# Surrogate-model predictions for possibly hypothetical materials (not first-principles results)

crystal & symmetry & case & functional & remark & result \\
\hline
orthorhombic SbAs$_3$H$_4$O$_{12}$ & Cmcm, #63 & - & ML-HSE06 hybrid DFT & - & predicted energy band gap 4.4 eV \\
monoclinic hafnium tungstate & C2/c, #15 & hydrogen at an interstitial site (H$_{\mathrm{i}}$), under the most favorable growth conditions for the defect & ML-r²SCAN with HSE06 band edges & further charges may be stable & defect formation energy E^f for a mid-gap Fermi level -0.1 eV \\
cubic SrLa$_3$ & Pm-3m, #221 & - & ML-r2SCAN meta-GGA & - & unscreened plasma frequency 2.8 eV \\
monoclinic Sr$_4$Cr$_3$NiSb$_4$O$_{18}$ & Cm, #8 & - & ML-r²SCAN+U & - & electron effective mass 0.7 m_e \\
monoclinic Cu$_2$Se$_3$ & C2/m, #12 & - & ML-r²SCAN+rVV10 & - & unscreened plasma frequency 3.2 eV \\
tetragonal CdMgS$_2$ & I-42d, #122 & (102) face, from the bulk band edges & ML-r2SCAN meta-GGA & - & ionization potential (IP) 6.6 eV \\
triclinic Sn(SO$_4$)Br$_2$ & P1, #1 & - & ML-r²SCAN+rVV10, averaged at 300 K & - & direction-averaged hole mass 5 m_e \\
hexagonal Ti$_2$Zn & P6$_3$/mmc, #194 & (21-30) face & ML-r2SCAN meta-GGA & - & work function 4.0 eV \\
trigonal BaSiTeO$_6$ & P312, #149 & tellurium self-interstitial (Te$_{\mathrm{i}}$) & ML-HSE06 hybrid DFT & further charges may be stable & (1+/0) level relative to the valence band maximum 3.3 eV \\
orthorhombic K$_3$NbSe$_4$ & Pnma, #62 & vanadium substitutional on niobium & ML-HSE06 hybrid DFT & further charges may be stable & (0/1−) level relative to the valence band maximum 1.8 eV \\
monoclinic Ca$_7$ZnGe$_{16}$O$_{40}$ & Cm, #8 & aluminum substitutional on germanium (Al$_{\mathrm{Ge}}$) & ML-r²SCAN with HSE06 band edges & further charges may be stable & (0/1−) level relative to the valence band maximum 1.4 eV \\
orthorhombic BaCu$_2$O$_3$ & Cmmm, #65 & (041) face, from the bulk band edges & ML-HSE06 hybrid DFT & - & ionization potential (IP) 4.9 eV \\
rhombohedral Sc$_4$Ni$_2$IrTi & R-3m, #166 & - & ML-r2SCAN meta-GGA & - & predicted energy band gap 0.0 eV \\
cubic RbF (100)/cubic InAs (111)A interface & - & - & ML-r²SCAN+rVV10 & this method failed a lab check & W$_{sep}$ 0.4 J/m^2 \\
Ca5YGa6 & Immm & (011) surface & ML-r2SCAN meta-GGA & - & surface energy σ 0.9 J/m^2 \\
triclinic La$_{17}$YBi$_6$O$_{36}$ & P1, #1 & - & ML-G0W0 with spin-orbit coupling & - & predicted energy band gap 4.1 eV \\
orthorhombic Cs$_{14}$BaSe$_2$Cl$_{12}$ & Cmmm, #65 & (111) face & ML-r2SCAN meta-GGA & - & surface energy σ 0.2 J/m^2 \\
hexagonal Pt$_2$B (0001)/cubic InP (110) interface, lattice match 2 & - & - & ML-r²SCAN+rVV10 with HSE06 band edges & this method failed a lab check & electron barrier height 0.3 eV \\
triclinic MgPb$_2$S$_6$ & P-1, #2 & (1-10) face & ML-r²SCAN+rVV10 & - & surface energy σ 0.4 J/m^2 \\
LaScO$_3$/LaGa$_{0.5}$Sc$_{0.5}$O$_3$ on SrTiO$_3$(001) & - & - & an ML model of a dielectric-dependent hybrid with spin–orbit coupling & this method failed a lab check & CBO (LaGa$_{0.5}$Sc$_{0.5}$O$_3$ − LaScO$_3$) 0.3 eV \\
orthorhombic InGaSnGe$_2$Te & Pmma, #51 & (001) face & ML-r²SCAN+rVV10 & - & work function 4.4 eV \\
amorphous As78Y22 oxide & - & - & ML-HSE06 hybrid DFT & a learned potential made the glass & predicted energy gap including band tails 4.6 eV \\
monoclinic TlAlAs$_2$S$_7$ & C2, #5 & - & ML-r2SCAN meta-GGA & - & hole mass 1.8 m_e \\
tetragonal lanthanum niobate & - & tungsten substitutional on niobium (W$_{\mathrm{Nb}}$) & ML-DD-RSH-CAM & further charges may be stable & (1+/0) level relative to the valence band maximum 5.1 eV \\